Learned estimates of DFT results for known or invented materials (not simulated directly).

When CuCo2Fe3(PO4)6 in P1 is calculated with ML-r2SCAN+U, the plasma frequency is 0.43 eV.

We ran ML-r2SCAN on orthorhombic ZrScCu4GeB in Amm2, #38 and found that its plasma frequency is 3.43 eV.

We ran ML-r2SCAN on tetragonal LaNiBi in P4/nmm, #129 and found that its plasma frequency is 1.70 eV.

We ran ML-r2SCAN on monoclinic Sr3PdIn in C2/m, #12 and found that its plasma frequency is 2.38 eV.

When LuSc2SnN in P4/mmm is calculated with ML-r2SCAN, the plasma frequency is 3.99 eV.

We ran ML-r2SCAN, from the Fermi surface on hexagonal BaCu4P2 in P63/mmc, #194 and found that its mean plasma frequency is 2.96 eV.

When tetragonal Sc2HfAg in P4/mmm, #123 is calculated with ML-r2SCAN, the plasma frequency is 3.61 eV.

We ran ML-r2SCAN on monoclinic BaSr2CaGa4 in Pm, #6 and found that its plasma frequency is 2.22 eV.